Estimated by a model fitted to DFT

Crystal & Symmetry & Case & Functional & Remark & Result \\
\hline
α-Al2O3 & - & Be on Al's site next to Ti on Al's site & ML-predicted HSE06 & shallow levels aren't counted & transition level above valence band (0/-1) 4.63 eV \\
monoclinic ZrO2 & - & Y_Zr-Be_i complex & ML-estimated HSE06 & shallow levels aren't counted & transition level above valence band (+2/+1) 0.17 eV \\
wurtzite AlN & - & Be at an Al site paired with a Mo atom occupying an Al site & ML-predicted HSE06 & shallow levels aren't counted & thermodynamic +1/0 level above the valence band 2.44 eV \\
beta-Si3N4 & P63/m & Ga on Si's site next to a vacancy of Si & ML-HSE06 & shallow levels aren't counted & thermodynamic charge transition level (-1/-2) from the valence band 1.7 eV \\
4H-SiC & - & Mg-on-C substitution and O at an interstitial site on neighbouring sites & ML-estimated HSE06 & shallow levels aren't counted & transition level above valence band (+3/+2) 0.01 eV \\
SiGe, ordered as zinc blende (the real alloy is random) & - & substitutional C on the Si site immediately neighbouring interstitial Cu & estimated HSE06 & shallow levels aren't counted & transition level above valence band (0/-1) 0.88 eV \\
alpha-quartz GeO2 & - & As at a site normally held by Ge in the first coordination shell of C at a site normally held by O & ML-HSE06 & shallow levels aren't counted & transition level above valence band (+2/+1) 1.5 eV \\
bulk 2H-MoS2 & - & nearest-neighbor pair of a Li_i interstitial and an extra, interstitial chlorine atom & ML-estimated HSE06 & shallow levels aren't counted & +2/+1 level relative to the VBM 0.48 eV \\
Hf0.5Zr0.5O2 in hafnia's polar orthorhombic form, with Hf and Zr in alternate (001) planes & - & Mn on the Zr sublattice as a nearest neighbour of the Sr-on-Hf substitution & ML-estimated HSE06 & shallow levels aren't counted & thermodynamic charge transition level (-3/-4) from the valence band 3.26 eV \\
diamond-cubic Ge & Fd-3m & complex of a P atom occupying a Ge site and interstitial Fe & surrogate HSE06 & shallow levels aren't counted & +2/+1 level, VBM-referenced 0.14 eV \\
ZrSiO4 & I41/amd & Nb_Zr-Li_i complex & ML-estimated HSE06 & shallow levels aren't counted & energy of the +2/+1 transition above the valence band top 3.39 eV \\
bulk 2H-WSe2 & - & extra Be atom between lattice sites and a single Ag atom replacing W side by side & surrogate HSE06 & shallow levels aren't counted & ε(+1/0) above the valence band maximum 0.29 eV \\
alpha-SnO & P4/nmm & K on Sn's site next to S on O's site & surrogate HSE06 & shallow levels aren't counted & position of the +1/0 level above the VBM 0.33 eV \\
rutile TiO2 & P42/mnm & nearest-neighbor pair of Se on the O site and a N atom occupying an O site & estimated HSE06 & shallow levels aren't counted & transition level above valence band (+5/+4) 1.56 eV \\
monoclinic HfO2 & P21/c & Cu interstitial next to the Hf monovacancy & ML-estimated HSE06 & shallow levels aren't counted & ε(+2/+1) referenced to the valence band edge 0.94 eV \\
diamond cubic Si & Fd-3m & interstitial Cr next to interstitial vanadium (V, which isn't a vacancy) & ML-HSE06 hybrid DFT & shallow levels aren't counted & (+1/+2) defect level above the top of the valence band 0.28 eV \\
fluorite CaF2 & - & Co_i-K_i complex & ML-estimated HSE06 & shallow levels aren't counted & transition level above valence band (+2/+1) 6.58 eV \\
β-Ga2O3 & C2/m & F on the O site paired with Mo in place of one Ga atom & estimated HSE06 & shallow levels aren't counted & thermodynamic charge transition level (+3/+2) from the valence band 1.62 eV \\
hexagonal La2O3 & - & missing O atom next to an extra, interstitial K atom & estimated HSE06 & shallow levels aren't counted & +2/+1 level, VBM-referenced 3.81 eV \\
ZB InP & - & nearest-neighbor pair of a Cr atom at an interstitial site and a N atom occupying a P site & ML-predicted HSE06 & shallow levels aren't counted & (+1/0) level measured from the valence band maximum 0.98 eV \\
BN & F-43m & S substituting for N and the Co_i defect side by side & ML-estimated HSE06 & shallow levels aren't counted & +2/+1 thermodynamic level (from VBM) 3.54 eV \\
cubic BAs & F-43m & substitutional Br on the As site adjacent to the Se_As substitutional defect & ML-predicted HSE06 & shallow levels aren't counted & ε(+2/+1) above the valence band maximum 0.78 eV \\
wurtzite GaN & - & Cd_Ga-O_i pair & ML-predicted HSE06 & shallow levels aren't counted & 0/-1 level, VBM-referenced 1.19 eV \\
α-quartz SiO2 & - & Ge_Si-K_Si complex & surrogate HSE06 & shallow levels aren't counted & ε(0/-1) referenced to the valence band edge 1.95 eV \\
rock-salt MgO & - & F on the O sublattice with Lu occupying one Mg site as its nearest neighbour & surrogate HSE06 & shallow levels aren't counted & location of ε(+2/+1) above the valence band edge 5.66 eV \\
hafnon (HfSiO4) & - & Sn at a site normally held by Hf directly beside Ag substituting for Si & ML-HSE06 & shallow levels aren't counted & transition level above valence band (-2/-3) 2.82 eV \\
diamond (C) & - & interstitial Cl next to interstitial Mn & ML-predicted HSE06 & shallow levels aren't counted & +1/0 thermodynamic level (from VBM) 3.56 eV \\
zinc-blende GaP & - & Na on Ga's site next to Te on P's site & ML-HSE06 & shallow levels aren't counted & 0/-1 level, VBM-referenced 0.3 eV \\
wurtzite ZnO & - & nearest-neighbor pair of Si in place of one O atom and Li replacing a Zn atom & ML-predicted HSE06 & shallow levels aren't counted & energy of the 0/-1 transition above the valence band top 2.04 eV \\
zinc-blende AlAs & F-43m & interstitial N as a nearest neighbour of Mg at a site normally held by Al & ML-estimated HSE06 & shallow levels aren't counted & -1/-2 charge-state transition energy above the VBM 1.46 eV \\
rutile SnO2 & - & Ag on the Sn site paired with S substituting for O & ML-predicted HSE06 & shallow levels aren't counted & transition level above valence band (-1/-3) 2.57 eV \\
cuprite Cu2O & - & complex of a Hf_Cu substitution and P substituting for O & surrogate HSE06 & shallow levels aren't counted & +1/0 thermodynamic level (from VBM) 0.29 eV \\